Neural-network predictions (not calculations)

| compound | symmetry | case | theory | result |
|---|---|---|---|---|
| IrGe | P6<sub>3</sub>/mmc | - | ML-r2SCAN | energy of the lowest plasmon mode 19.9 eV |
| S<sub>16</sub>H<sub>9</sub>ClF<sub>3</sub>N<sub>3</sub>O<sub>2</sub> | Pc | - | ML-r2SCAN+rVV10 | electron effective mass for density of states calculations 6.4 m₀ |
| VIr<sub>2</sub>Te<sub>2</sub> | I4/mmm | - | ML-r2SCAN | cohesion energy calculated with SO coupling 4.55 eV/atom |
| CaRuO<sub>4</sub> | P2/c | neutral missing O atom | ML-r2SCAN | change in net magnetic moment per vacancy 0.064 Bohr magnetons |